Estimates from a network trained on simulations for possibly hypothetical materials (not calculations)

[ML-r2SCAN] amorphous SiO2/HfO2 with an oxide layer of 75% V and 25% Dy (remark: a learned potential made the glass; this method failed a lab check; the HfO2 is largely crystalline): ΔVth = -0.215 V
[ML-r2SCAN] amorphous SiO2/HfO2 with a mixed-oxide dipole layer (50% Pa, 50% Ti, 3.6×10¹⁴ cations/cm²) (remark: a learned potential made the glass; this method failed a lab check; the HfO2 is largely crystalline): ΔVth = -0.150 V
[ML-r2SCAN] amorphous SiO2/HfO2 with an oxide layer of 75% Cs and 25% Gd (remark: a learned potential made the glass; this method failed a lab check; the HfO2 is largely crystalline): ΔVth = -1.772 V
[ML-r2SCAN] a-SiO2/a-HfO2 (oxide layer: 75% Mg + 25% Tl) (remark: a learned potential made the glass; this method failed a lab check; the HfO2 is largely crystalline): ΔVth = -0.613 V